Surrogate-model predictions

* 4H-SiC, complex of silver replacing a silicon atom and a P_Si substitution: surrogate HSE06 (remark: shallow levels aren't counted) CBM-referenced depth of ε(-1/-2) 1.07 eV
* Al2O3, Mn_Al–V_Al pair carrying total charge -3, θ-phase: estimated r2SCAN rate-limiting migration barrier 2.57 eV
* AlN, +1 state of Cr interstitial, wurtzite: surrogate r2SCAN migration enthalpy 1.81 eV
* cubic In2O3, Hf_In-Li_In pair: surrogate HSE06 fixed-charge binding energy for Hf_In(+1) + Li_In(+1) → Hf_In–Li_In(+2) -0.07 eV
* zinc-blende GaAs (F-43m), single C interstitial with a single W atom replacing Ga as its nearest neighbour: ML-estimated HSE06 neutral-state association energy 1.25 eV
* silicon, Ba interstitial carrying total charge +2: surrogate HSE06 long-range migration barrier 1.66 eV
* HfZrO4 (Pc), single H interstitial in the first coordination shell of the S_O substitutional defect, an ordered alloy: estimated HSE06 complex binding energy, S_O(+4) + H_i(+1) → S_O–H_i(+5) -0.3 eV
* hafnon, HfSiO4, P occupying one Si site and substitutional Lu on the Hf site on neighbouring sites: estimated HSE06 binding energy for E_F pinned at the conduction band's bottom -1.34 eV